ML-r²SCAN predicts that Br solute in Cu at 500 K has a GB segregation free energy of -1.15 eV.

ML-r²SCAN gives I in Ag at 650 K a GB segregation free energy of -0.62 eV.

ML-r²SCAN predicts that Cl solute in Co at 600 K has a GB segregation free energy of -1.24 eV.

ML-r²SCAN gives Br solute in Co at 750 K a GB segregation free energy of -1.19 eV.